To the reader: each result here is what a machine-learned model estimates the named functional would give, not a calculation or measurement. Some random noise has been added.

Result for the Nb-on-Ge substitution in the first coordination shell of Zr occupying one Ge site in germanium (remark: all defects neutral), ML-HSE06 level, binding energy: 2.2 eV.
Method: ML-HSE06; property: neutral-pair binding energy (positive when the pair is more stable than its separate neutral parts); structure: the first-neighbour pair formed by one Mn atom in an interstitial position and the H-on-Ge substitution in Ge (Fd-3m); value: 3.07 eV.
Within ML-HSE06, the binding energy (neutral pair relative to its separate neutral parts, positive if bound) for an added Na atom on top of the layer next to an added Mo atom on top of the layer in monolayer MoTe2 comes to about 1.09 eV.
In this work, the relaxed separation work for the Ni(001)-on-LiTaO3(11-20) (lithium niobate structure) interface carrying C at 3.7 atoms per nm² (remark: this method failed a lab check: a work of adhesion's change between two substrates) at the ML-r2SCAN+rVV10 level is 1.3 J/m².
The minimum segregation energy (interface minus semiconductor interior, at the most favourable site) for Mg on a host lattice site in the interfacial region of Zr (hcp)/Ge(001) (remark: an idealized interface), according to ML-r2SCAN, is -2.3 eV.
The relaxed film-substrate work of separation obtained with ML-r2SCAN+rVV10 for the Pd(001)-on-orthorhombic perovskite-type NaTaO3(120) interface carrying O at a dose of 6.8e14 cm^-2 (remark: this method failed a lab check: a work of adhesion's change between two substrates) is 0.92 J/m².
Entry for the defect in silicon made by adding interstitial Au to a dopant-vacancy complex of composition Bi2V: ML-HSE06 neutral-interstitial binding energy = 3.89 eV.
For a pair of adjacent defects in SiGe comprising interstitial Au and one Re atom in place of a host Si atom (remark: all defects neutral), the pair binding energy expected from ML-HSE06 is 1.1 eV.
Checked the ML-r2SCAN segregation energy per dopant atom for a single N atom replacing Si located at the Si(110)/IrSn2 boundary (remark: an idealized interface) and got -2.35 eV.
The ML-r2SCAN prediction for the segregation energy per dopant atom of an extra C atom between lattice sites at the interface that Ge(001) forms with Zn (remark: an idealized interface) is about -2.81 eV.
We report the ML-r2SCAN interfacial dopant segregation energy for Se on a host lattice site at the junction of TiB (relaxed from COD 9008946) and Si(001) (remark: an idealized interface) as -2.2 eV.
ML-r2SCAN predicts the relaxed interfacial work of separation for Bi(0001) on bixbyite-type In2O3(110) with 9.0 atoms of Cr per square nanometre where the two meet (remark: not checked against measurements) to be 1.4 J/m2.
Modelling a single Sn atom replacing Si at the Ta5Si3/Si(111) interface (remark: an idealized interface) with ML-r2SCAN, one finds that the interfacial dopant segregation energy is -0.31 eV.
With ML-HSE06, the overall binding energy for the vacancy-centred As2B2V cluster in Si (Fd-3m) (remark: all defects neutral) is 5.1 eV.
The dopant segregation energy for Al at a site normally held by Si at the Si(110) face beneath a layer of GdSi2 (remark: an idealized interface), according to ML-r2SCAN, is -1.1 eV.
For reference, the ML-r2SCAN+rVV10 relaxed interfacial work of separation for an overlayer of Tl(0001) on rock salt-type TaC(001) with 3.0 atoms of F per square nanometre at the buried interface (remark: this method has passed no lab check, and failed one on pairs that react) is about 0.81 J/m2.
